Estimated by a model fitted to DFT

ML-predicted hybrid DFT (HSE06) run on diamond cubic silicon (space group Fd-3m), Co-K pair (Co_i–K_Si) (remark: shallow levels aren't counted) finished: transition level above valence band (0/-1) = 0.79 eV
ML-estimated hybrid DFT (HSE06) run on baddeleyite-type hafnium oxide, Li-Al pair (Li_Hf–Al_Hf) (remark: shallow levels aren't counted) finished: transition level above valence band (-2/-4) = 2.26 eV
ML-estimated hybrid DFT (HSE06) run on corundum (alumina), N-H pair (N_i–H_i) (remark: shallow levels aren't counted) finished: transition level above valence band (+3/+2) = 0.91 eV